Machine-learning estimates, not calculations

According to ML-predicted r²SCAN+rVV10, Imm2 SrSi6N8(100) on I41/a HfGeO4(001) has a work of separation of 2.68 J/m². According to ML-predicted r²SCAN+rVV10, the Fm-3m PrN(100)/P4/nmm CaHCl(001) interface has a work of separation of 0.51 J/m². According to ML-predicted r²SCAN+rVV10, I41md NbP(103) on P63/mmc Nd(0001) has a work of separation of 2.83 J/m². At the ML-predicted r²SCAN+rVV10 level, Fm-3m MgSe(100) on Pm-3m CsAu(100) shows a work of separation of 0.43 J/m².